Predictions of a model fitted to DFT for known or invented materials (not simulated directly).

(001) As1 Cs1 Mg1 surface (P4/nmm), from the bulk band edges by ML-DFT-r2SCAN => E_vac − E_VBM 1.72 eV